Estimates, from a fitted model

# ML-estimated surface electron affinity [eV]; ML-estimated θ_D [kelvin]; ML-estimated volume per atom [Å^3]; ML-estimated Young's modulus [GPa]
ZnHg(SCP)4, 3.61, 186, 21.5, 21.3
F7 Mn3 Na1, 1.65, 401, 12.98, 72
Au2 S3, 4.60, 165, 21.8, 37.0
Ba4 H2 N5 Tm3, 1.15, 242, 19.26, 79
Si$_{0.25}$Sn$_{0.75}$, 3.93, 248, 29.6, 69
As0.1P0.9, 4.02, 303, 19.95, 54
BaTm2O4, 0.76, 376, 15.23, 166
CH$_{6}$NSn$_{0.75}$Pb$_{0.25}$Cl$_{3}$, 3.66, 206, 14.80, 15.4
Si0.5In0.5N1.06 [Fm-3m], 3.74, 529, 12.10, 235